Learned estimates of DFT results for possibly hypothetical materials (not calculations)

Calculations on monoclinic CoGe$_{2}$O$_{6}$Zn in P2$_{1}$/c with ML-r²SCAN+U+rVV10 yield a heat of formation of -1.75 eV per atom.

With ML-DFT (r2SCAN), we obtain for hexagonal NiPt$_{6}$Sc$_{3}$Sn$_{2}$ in P6/mmm a predicted electronic band gap of 0.00 eV.

Calculations on La7Cu4Ag12Pd in Fmmm with ML-DFT (r2SCAN) yield a K$_{0}$ of 70 GPa.

Calculations on an I4/mcm Zr$_{2}$Ni(110)/R$\bar{3}$m NaYS$_{2}$(0001) stack with ML-r²SCAN+rVV10 (remark: this method failed a lab check) yield a separation work of 1.09 J m-2.

Calculations on triclinic F$_{22}$Mn$_{6}$Pd$_{2}$Sn$_{3}$ in P$\bar{1}$ with ML-DFT (r2SCAN) yield an effective mass (holes) of 8.1 mₑ.

Calculations on amorphous 97Ta$_{2}$O$_{5}$-3Ga$_{2}$O$_{3}$ (mol%) with ML-DFT (r2SCAN) (remark: a learned potential made the glass) yield a static k value of 18.7.

With ML-DFT (r2SCAN), we obtain for the (11$\bar{2}$0) rhombohedral Fe$_{6}$LaY surface in R3m a r²SCAN ΔE$_{ads}$(H) of -0.84 eV.

Calculations on CsSb(PO4)2 in R-3 with ML-DFT (r2SCAN) (remark: without LO-TO splitting) yield a highest phonon wavenumber at q = 0 (without LO–TO splitting) of 1228 cm^-1.

With ML-DFT (r2SCAN), we obtain for amorphous 91Al$_{2}$O$_{3}$-9Ta$_{2}$O$_{5}$ (mol%) (remark: a learned potential made the glass) a static k value of 9.5.

With ML-r²SCAN with HSE06 band edges, we obtain for N on O's site in InGa7O12 in P-1 (in the growth that favours it most) (remark: further charges may be stable) a defect formation energy E^f for a mid-gap Fermi level of 2.72 eV.

Calculations on amorphous 73.4GeO$_{2}$-19Sc$_{2}$O$_{3}$-7.6Al$_{2}$O$_{3}$ (mol%) with an ML model of a learned potential yield a ρ of 3.62 g/cc.

Calculations on the (0001) trigonal O$_{15}$Ra$_{5}$Ta$_{4}$ surface in P$\bar{3}$m1 with ML-DFT (r2SCAN) yield a surface energy per unit area of 0.59 J m-2.

Calculations on a neutral Hf vacancy in Hf3Ni4Ge2 in P-62m (Hf-rich) with ML-DFT (r2SCAN) yield an E$_{form}$ of 3.38 eV.

Calculations on YAs/Ga$_{2}$AsP(001) with ML-DFT (r2SCAN) yield a specific interfacial energy of 0.83 J m-2.

With ML-r²SCAN+rVV10 with HSE06 band edges, we obtain for phosphorus at the chromium position in orthorhombic CrO$_{3}$ in Ama2 (remark: further charges may be stable) a (0/-) CTL above the VBM of 2.32 eV.

With ML-DFT (r2SCAN), we obtain for Mg3VZn3BiN2 in Amm2 a predicted electronic band gap of 0.00 eV.